Learned estimates of DFT results (not simulated directly):

1. Pu2Mg6Te3N11 (Cmc21): ML-r²SCAN hole mass 2.97 m_e
2. Cu2ZnO3 (P1): ML-r2SCAN, averaged at 300 K, over all directions mean hole mass 2.66 mₑ
3. Ag2UO2Br4 (C2/m): ML-r2SCAN+rVV10 hole mass 2.00 m_e
4. B8H4Cl2Li2 (C2/c): ML-r2SCAN+rVV10 hole mass 4.9 m_e
5. Al5As3Se3 (Cm): ML-r2SCAN+rVV10 hole mass 0.81 m_e
6. NaLiMgSiTe4 (I-4): ML-r2SCAN+rVV10 hole mass 0.95 m_e
7. Bi6SnO8(PO4)2 (C2): ML-r²SCAN hole mass 5.0 m_e
8. CsKBeBr4 (P21/m): ML-r2SCAN+rVV10 hole mass 1.62 m_e
9. CaLaGaHfO6 (Pc): ML-r²SCAN hole mass 3.3 m_e
10. Be4SeS3 (P-43m): ML-r2SCAN+rVV10 hole mass 0.70 m_e
11. Ba4GeP4 (P42/nmc): ML-r2SCAN+rVV10 hole mass 0.94 m_e
12. Sr5Mo2N6 (C2/c): ML-r²SCAN hole mass 2.64 m_e
13. Cd5Sc2F12 (C2/m): ML-r²SCAN hole mass 2.72 m_e
14. K12Ti12PoS29 (P1): ML-r2SCAN+rVV10 hole mass 4.9 m_e
15. Na2Sc(CO3)2(OH) (P21212): ML-r2SCAN+rVV10 hole mass 11.3 m_e
16. C14Cu9ClGe2O2 (P21): ML-r2SCAN+rVV10 hole mass 1.82 m_e
17. C16H28Cr2NiZn10S4 (P-1): ML-r2SCAN+rVV10 hole mass 9.7 m_e
18. Ag2ZnSiS4 (Pmn21): ML-r²SCAN hole mass 1.08 m_e
19. CaMnV9P2O25 (P-3): ML-r2SCAN+U hole mass 13.3 m_e
20. K2CeBr2Cl4 (I4/mmm): ML-r2SCAN+rVV10 hole mass 2.31 m_e
21. ZnFeCrO4 spinel (Imma): ML-r²SCAN hole mass 2.13 m_e
22. Sc2Ge2O7 (Fd-3m): ML-r²SCAN hole mass 2.19 m_e
23. Cd8Zn3RhTe12 (P1): ML-r2SCAN+rVV10 hole mass 1.32 m_e
24. Na6U2TeMo3O21 (P-1): ML-r²SCAN hole mass 11.0 m_e
25. Mg2SeS (P-4m2): ML-r²SCAN hole mass 1.32 m_e
26. Cs2AgSbTe4 (Fddd): ML-r2SCAN+rVV10 hole mass 0.98 m_e
27. NiMn2Si6 (C222): ML-r²SCAN hole mass 1.41 m_e
28. Sc2MgSiTe4 (R-3), carriers: holes: ML-HSE06 with spin-orbit coupling where it matters, averaged at 300 K, over all directions mean hole mass in HSE06 0.42 mₑ
29. RbMnCaBr5 (C2/c): ML-r2SCAN+U+rVV10 hole mass 4.6 m_e
30. C13H16O (Cc): ML-r2SCAN+rVV10 hole mass 9.9 m_e
31. Na2Mg2MoO6 (C2/m): ML-r²SCAN hole mass 2.88 m_e
32. AgTb(C2O4)(SO4)·H2O (P21/c): ML-r2SCAN+rVV10 hole mass 10.5 m_e